Machine-learning estimates, not calculations

HoTe(100) deposited on YN(100); estimated r2SCAN+rVV10 (remark: this method failed a lab check: work of separation); W_sep 0.8 J/m^2
ScPd3(110) deposited on CuCl(110); estimated r2SCAN+rVV10 (remark: this method failed a lab check: work of separation); W_sep 1.9 J/m^2
Ni3B(001) deposited on VNi3(112); estimated r2SCAN+rVV10; W_sep 5.3 J/m^2
Pb(001) on SiO2(100) (rutile structure); estimated r2SCAN+rVV10 (remark: this method failed a lab check: a work of adhesion's change between two substrates); W_sep 0.3 J/m^2
Sb(0001) on LiGaO2(100) (β-NaFeO2 structure); estimated r2SCAN+rVV10 (remark: this method failed a lab check: a work of adhesion's change between two substrates); W_sep 0.7 J/m^2
R-3m Ti8C5(01-12) on Pna21 BiInO3(110); estimated r2SCAN+rVV10 (remark: this method failed a lab check: work of separation); W_sep 2.4 J/m^2
Rb2S3(100) deposited on Cu3VS4(110); estimated r2SCAN+rVV10; W_sep 0.8 J/m^2
Cmcm YGe(001) on P6/mmm TaB2(0001); estimated r2SCAN+rVV10; W_sep 3.1 J/m^2
C2/m Nb6C5(110) on Cmcm Ta3N5(001); estimated r2SCAN+rVV10 (remark: this method failed a lab check: work of separation); W_sep 3.6 J/m^2
Os(0001) bonded to Ta-terminated aluminium diboride-structured TaB2(0001); estimated r2SCAN+rVV10 (remark: this method has passed no lab check, and failed one on pairs that react); W_sep 6.1 J/m^2
Pb(100) deposited on Li(100); estimated r2SCAN+rVV10; W_sep 1.4 J/m^2
YAg(111) deposited on CoSi2(111); estimated r2SCAN+rVV10; W_sep 2.8 J/m^2
Fe(100) deposited on ScNiSb(110); estimated r2SCAN+rVV10 (remark: this method failed a lab check: work of separation); W_sep 2.8 J/m^2
Nb(110) deposited on V3B4(112); estimated r2SCAN+rVV10; W_sep 5.2 J/m^2
PtCoO2(0001) deposited on Cr(111); estimated r2SCAN+rVV10; W_sep 5.6 J/m^2
Ir(111) deposited on Sr3SiO5(110); estimated r2SCAN+rVV10 (remark: this method failed a lab check: work of separation); W_sep 1.3 J/m^2